Formula	Space group	Theory	Shear modulus [GPa]
SrZr3InAgP3	I4122, no. 98	ML-r2SCAN meta-GGA	50